Wherever a method is named below, the value is a machine-learned estimate of what it would give, not a calculation or measurement. Some random noise has been added.

The predicted pair binding energy (neutral pair from neutral constituents, energy released on pairing) for a complex of an interstitial fluorine atom and an interstitial hafnium atom in zirconium silicate (ZrSiO4) (I4_1/amd), using ML-estimated HSE06, is 6.2 eV.
According to ML-estimated HSE06, the binding energy (positive if they attract) (between neutral defects) for the niobium-ruthenium pair (Nb<sub>Si</sub>–Ru<sub>i</sub>) in Si-I equals about 1.5 eV.
Going by ML-estimated r²SCAN, the relaxed work of separation (cost per unit area of detaching the film, with the impurity on the more favourable face) for Sb (0001) on Hf-ended HfB2 (0001) (aluminium diboride type) with 5.9e14 C atoms per square centimetre where the two meet (remark: not checked against measurements) should be 1.62 J/m^2.
The table lists the ML-estimated HSE06 pair binding energy for neutral defects (> 0 is attractive) for the Si$_\text{O}$–H$_\text{O}$ pair in anatase TiO$_2$ as -0.89 eV.
With the ML-estimated HSE06 functional, the binding energy (positive if they attract) (between neutral defects) for W on Ge's site next to interstitial Pt in diamond-cubic Ge (Fd-3m) works out to 1.49 eV.
At the ML-estimated HSE06 level, the binding energy (positive if they attract) (between neutral defects) for the complex formed by a Pd interstitial defect and a Cr interstitial defect (Pd_i–Cr_i) in monoclinic hafnium oxide is about 0.6 eV.
The short answer is that the ML-estimated HSE06 Eb (energy released on pairing) for neutral defects for Cd on Ge's site next to interstitial Ru in zinc-blende SiGe (F-43m, an ordered alloy) is 1.5 eV.
For the As-on-Si substitution at the interface of Si (110) with an overlayer of NbH2 (relaxed from COD 9009022) (remark: an idealized interface), ML-estimated r²SCAN gives the solute segregation energy (energy with the dopant at its preferred interface site less that with it in the semiconductor) as about -0.79 eV.
Result for the Sb (0001)/Ta2Si (101) (CuAl2 type) interface with 2.0e14 atoms/cm² of C (remark: this method has passed no lab check, and failed one on pairs that react), ML-estimated r²SCAN+rVV10 level, relaxed work of adhesion: 1.48 J/m^2.
The value we adopt for the ML-estimated HSE06 vacancy-dopant cluster binding energy (amount by which the neutral cluster lies below all its isolated neutral parts) of the vacancy-dopant cluster P2ZnV in α-germanium is 3.99 eV.
